Estimated by a model fitted to DFT

A single C atom replacing O next to Fe occupying one Hf site in monoclinic HfO2 was studied in estimated HSE06 (remark: shallow levels aren't counted), where its transition level for -1/-3 relative to the VBM equals 3.75 eV.

Substitutional Nb on the Ga site adjacent to Ga on the As sublattice in zinc-blende GaAs was studied in ML-estimated HSE06 (remark: shallow levels aren't counted), where its 0/-1 level, VBM-referenced equals 1.1 eV.

S on O's site next to interstitial C in quartz-type GeO2 was studied in estimated HSE06 (remark: shallow levels aren't counted), where its (+1/0) level measured from the valence band maximum equals 3.17 eV.

Within ML-predicted HSE06, Sc on Al's site next to interstitial vanadium (V, which isn't a vacancy) in wurtzite AlN [P63mc] (remark: shallow levels aren't counted) is found to have a (+1/0) defect level above the top of the valence band of 4.06 eV.

Within ML-HSE06, O on Zr's site next to interstitial Co in zircon (ZrSiO4) (remark: shallow levels aren't counted) is found to have a transition level above valence band (-1/-2) of 4.77 eV.

A nearest-neighbor pair of zirconium in place of one boron atom and aluminum at a boron site in bulk hexagonal BN was studied in surrogate HSE06 (remark: shallow levels aren't counted), where its 0/-1 charge-state transition energy above the VBM equals 4.14 eV.

Sn substituting for Si with Cd on the Si sublattice as its nearest neighbour in quartz (SiO2) [P3221] was studied in ML-estimated HSE06 (remark: shallow levels aren't counted), where its energy of the -1/-2 transition above the valence band top equals 3.06 eV.

Within surrogate HSE06, an extra, interstitial H atom paired with a Li interstitial in wurtzite GaN (remark: shallow levels aren't counted) is found to have a transition level for +2/0 relative to the VBM of 2.21 eV.

Within ML-estimated HSE06, the Al_In-Cu_i complex in bixbyite In2O3 [Ia-3] (remark: shallow levels aren't counted) is found to have a +3/+2 charge-state transition energy above the VBM of 0.23 eV.

Within ML-predicted HSE06, Ga on W's site next to Lu on W's site in bulk 2H-WS2 (remark: shallow levels aren't counted) is found to have a transition level above valence band (-1/-2) of 0.79 eV.

A nearest-neighbor pair of an O atom at an interstitial site and a Fe interstitial in crystalline InGaZnO4, with Ga and Zn ordered in rows was studied in estimated HSE06 (remark: shallow levels aren't counted), where its energy of the 0/-1 transition above the valence band top equals 2.66 eV.

A nearest-neighbor pair of an O_i interstitial and a Li atom occupying a Si site in β-Si3N4 was studied in ML-predicted HSE06 (remark: shallow levels aren't counted), where its energy of the 0/-1 transition above the valence band top equals 1.17 eV.

Ag on Si's site next to S on Si's site in silicon was studied in ML-predicted HSE06 (remark: shallow levels aren't counted), where its location of ε(+2/+1) above the valence band edge equals 0.02 eV.

Within estimated HSE06, a Fe_i interstitial beside a F interstitial in zinc-blende ZnS [F-43m] (remark: shallow levels aren't counted) is found to have a ε(+1/0) above the valence band maximum of 1.37 eV.

A Sn_Al substitution beside Fe at an Al site in rhombohedral LaAlO3 [R-3c] was studied in surrogate HSE06 (remark: shallow levels aren't counted), where its energy of the +1/0 transition above the valence band top equals 3.34 eV.

A Mn_Zr substitution next to a V_O vacancy in m-ZrO2 was studied in ML-estimated HSE06 (remark: shallow levels aren't counted), where its transition level above valence band (+2/+1) equals 1.37 eV.

An Al_Si substitution next to a K interstitial in orthorhombic Si2N2O was studied in ML-HSE06 (remark: shallow levels aren't counted), where its +1/0 charge-state transition energy above the VBM equals 0.24 eV.

An extra Na atom between lattice sites adjacent to Mn occupying one Zn site in zinc-blende ZnSe [F-43m] was studied in estimated HSE06 (remark: shallow levels aren't counted), where its +1/0 level relative to the VBM equals 1.44 eV.

Within surrogate HSE06, a complex of rhenium in place of one aluminum atom and interstitial copper in zinc-blende AlAs (remark: shallow levels aren't counted) is found to have a location of ε(+1/0) above the valence band edge of 1.51 eV.

Within estimated HSE06, indium on the silicon site paired with titanium substituting for hafnium in HfSiO4 [I41/amd] (remark: shallow levels aren't counted) is found to have a location of ε(+1/0) above the valence band edge of 0.38 eV.

Within ML-HSE06, an extra Be atom between lattice sites immediately neighbouring a single Re atom replacing Mo in bulk 2H-MoS2 (remark: shallow levels aren't counted) is found to have a ε(+2/+1) − E_V of 0.43 eV.

Mo at a site normally held by Ga and interstitial Mn side by side in β-Ga2O3 was studied in estimated HSE06 (remark: shallow levels aren't counted), where its transition level above valence band (+2/+1) equals 2.69 eV.

Within surrogate HSE06, interstitial Cl beside S in place of one C atom in 3C-SiC (remark: shallow levels aren't counted) is found to have a position of the +3/+1 level above the VBM of 0.94 eV.

Within ML-HSE06, Hf on Sn's site next to a vacancy of O in rutile SnO2 [P42/mnm] (remark: shallow levels aren't counted) is found to have a ε(+1/0) − E_V of 2.71 eV.

Within estimated HSE06, Nb substituting for In and N substituting for P side by side in zinc-blende InP (remark: shallow levels aren't counted) is found to have a location of ε(+2/+1) above the valence band edge of 0.53 eV.

Within ML-HSE06, Be on Zr's site next to interstitial Li in HfZrO4 [Pc] (an ordered alloy) (remark: shallow levels aren't counted) is found to have an energy of the +1/-1 transition above the valence band top of 1.14 eV.

Within ML-HSE06, one Ni atom in place of a host La atom in the first coordination shell of Si occupying one La site in hexagonal La2O3 [P-3m1] (remark: shallow levels aren't counted) is found to have a thermodynamic -1/-2 level above the valence band of 4.15 eV.

The V_Ti-Fe_i pair in rutile TiO2 was studied in ML-estimated HSE06 (remark: shallow levels aren't counted), where its ε(-1/-2) − E_V equals 1.68 eV.

Zn at a site normally held by Al with one Li atom in place of a host Al atom as its nearest neighbour in α-Al2O3 was studied in ML-estimated HSE06 (remark: shallow levels aren't counted), where its -1/-2 level relative to the VBM equals 1.65 eV.

The nearest-neighbour pair of Mg at a site normally held by Ce and one Ga atom in place of a host O atom in cubic CeO2 was studied in ML-predicted HSE06 (remark: shallow levels aren't counted), where its transition level above valence band (-2/-3) equals 3.06 eV.

Within estimated HSE06, the S_O-Zn_Sn complex in litharge-type SnO (remark: shallow levels aren't counted) is found to have an energy of the 0/-1 transition above the valence band top of 0.42 eV.

O replacing a C atom beside Fe replacing a C atom in diamond (C) was studied in ML-HSE06 (remark: shallow levels aren't counted), where its ε(+1/0) referenced to the valence band edge equals 1.62 eV.